Values estimated by a neural network for possibly hypothetical materials.

When CsTb₂CuSe₄(130) surface [Cmcm, #63] is calculated with ML-r2SCAN meta-GGA, the surface energy is 0.4 J/m2.

When Ba₁₁(CN₂)₁₀(OH)F(100) surface [Imm2, #44] is calculated with ML-r²SCAN+rVV10, the surface energy is 0.6 J/m2.

We ran ML-DFT (PBEsol) on W₅Ge₃(101̄0) surface [P6₃/mcm, #193] and found that its surface energy is 1.7 J/m2.

We ran ML-r2SCAN meta-GGA on the (114) surface of ZrRhIrSn [I-4m2] and found that its surface energy is 1.6 J/m2.

When the (113) surface of Hf3Ru2Ag [P4/mmm] is calculated with ML-r2SCAN meta-GGA, the surface energy is 2.1 J/m2.

We ran ML-r²SCAN+rVV10 on ordered Ba₀.₂Sr₀.₈O(310) surface [I4/m, #87] and found that its surface energy is 0.7 J/m2.

We ran ML-r2SCAN meta-GGA on the (010) surface of Ca2LaZn [Cmcm] and found that its surface energy is 0.6 J/m2.

We ran ML-r²SCAN+rVV10 on ordered InAs₀.₅P₀.₅(112̄0) surface [R3m, #160] and found that its surface energy is 0.7 J/m2.